1. Zr3Zn2Ir3 intermetallic (P63/mcm): ML-r²SCAN mean field temperature 56 K
2. Na(110) on MoB(112) (α-MoB structure): ML-r2SCAN+rVV10 (remark: this method failed a lab check) contact angle 0 degrees
3. gallium niobium oxide (GaNbO4) (I41md): ML-r²SCAN hole mass (in the ab plane) 1.85 m_e
4. Y2Pt4SnBi intermetallic (R-3m): ML-r²SCAN absorption of a small sphere in water (700 to 1350 nm) 4.27 μm²/μm³
5. InGaP2 (100) [zincblende (110)] grown on InGaP2 (112) [zincblende (110)]: ML-r2SCAN+rVV10 shortest distance across 2.36 Å
6. lead sulfide (PbS) (Fm-3m), substitutional I impurity at the S site (I_S), at the chemical potential limit most favorable to the defect: ML-r2SCAN+rVV10 with HSE06 band edges (remark: further charges may be stable) formation energy with Fermi level at valence band top (charge +1) 0.41 eV
7. Cu2NdP2S7 (P21/c): ML-r2SCAN+rVV10 shifted to the HSE06 gap Abbe number 13.0
8. Ca4Si3GeO12 (Cm): ML-r²SCAN estimated band gap with spin-orbit coupling 4.91 eV
9. Ag3B7O13F (Cc): ML-r²SCAN magnetic moment 0.019 μB per atom
10. CaZn(MoO3)2 (R-3), O monovacancy (V_O), at the chemical potential limit most favorable to the defect: ML-r2SCAN with HSE06 band edges (remark: further charges may be stable) formation energy with Fermi level at valence band top (charge +2) 0.13 eV
11. C4H12Co2N2O8P2 (P-1): ML-r2SCAN+U+rVV10 largest spin moment within a sphere 2.61 μB
12. hafnium niobium vanadium boride (Hf9Nb3V4B16) (Pmm2): ML-r²SCAN interband ε2 (1 eV) 27.2